Throughout this document, values are a machine-learned model's estimates of what the named functional would produce, not calculations or measurements. Some random noise has been added.

We consider the Cr3Si/Si (001) heterointerface hosting Nb at an interstitial site (remark: an idealized interface), for which the ML-r2SCAN minimum segregation energy (interface minus semiconductor interior, at the most favourable site) is -2.2 eV.
The ML-r2SCAN prediction for the segregation energy (dopant energy at the best interface site minus that inside the semiconductor) of the Nb_i defect in the interfacial region of Hf2Ga3 (relaxed from COD 1522706)/Ge (111) (remark: an idealized interface) is -3.27 eV.
Result for Al substituting for Si at the Si (110) face beneath a layer of NiB (remark: an idealized interface), ML-r2SCAN level, interfacial dopant segregation energy: -1.4 eV.
The predicted dopant segregation energy (best interface site relative to the semiconductor interior, negative if the interface is preferred) for one Cu atom in an interstitial position at the junction of a-Al2Si2O7 and Ge (001) (remark: an idealized interface; a learned potential made the glass), using ML-r2SCAN, is about -1.54 eV.
The ML-r2SCAN number for the interface segregation energy (lowest-energy interface site minus semiconductor bulk site) of an extra B atom between lattice sites at the plane of contact between ZrMo2 and SiGe (110) (remark: an idealized interface) is -3.6 eV.
Checked the ML-r2SCAN segregation energy per atom (most stable interface position minus a position inside the semiconductor) for Ti at an interstitial site at the Si (001) face beneath a layer of Hf4CuSi4 (remark: an idealized interface) and got -2.47 eV.
The predicted segregation energy (energy change on moving the dopant from inside the semiconductor to its most stable interface site) for a single Nb interstitial at the plane of contact between a-Al0.6Ti0.4O1.7 and Si (001) (remark: an idealized interface; a learned potential made the glass), using ML-r2SCAN, is about 0.0 eV.
The short answer is that the ML-r2SCAN best-site segregation energy (interface minus semiconductor interior) for an interstitial Cl atom at the interface between CaSi and Si (110) (remark: an idealized interface) is -2.29 eV.
This section concerns the Be-on-Si substitution at the buried interface of LaGe (relaxed from COD 7222537)-covered Si (001) (remark: an idealized interface), whose dopant segregation energy (best interface site relative to the semiconductor interior, negative if the interface is preferred) in ML-r2SCAN is -1.6 eV.
Using ML-r2SCAN, we find that the solute segregation energy (energy with the dopant at its preferred interface site less that with it in the semiconductor) for a single F interstitial at the buried interface of VGe2-covered Si (001) (remark: an idealized interface) is -1.1 eV.
The short answer is that the ML-r2SCAN segregation energy (energy change on moving the dopant from inside the semiconductor to its most stable interface site) for interstitial Co at the junction of Re and Si (001) (remark: an idealized interface) is about -2.62 eV.
Note that the ML-r2SCAN dopant segregation energy (best interface site relative to the semiconductor interior, negative if the interface is preferred) for a single Co interstitial where Nb meets Si (001) (remark: an idealized interface) is -2.66 eV.
The ML-r2SCAN interfacial dopant segregation energy for La (fcc) on Ge (111) with a single Pt interstitial at the interface (remark: an idealized interface) is about -3.30 eV.
ML-r2SCAN | PtGe2 on Si (110) with interstitial Pd at the interface (remark: an idealized interface) | minimum segregation energy (interface minus semiconductor interior, at the most favourable site) | -1.5 eV
Entry for interstitial Al at the interface of SiGe (001) with an overlayer of CoSi2 (remark: an idealized interface): ML-r2SCAN segregation energy (energy change on moving the dopant from inside the semiconductor to its most stable interface site) = -3.22 eV.
For a system consisting of one Fe atom in an interstitial position at the buried interface of CuGa2-covered Si (111) (remark: an idealized interface), the ML-r2SCAN segregation energy per atom (most stable interface position minus a position inside the semiconductor) is -1.2 eV.
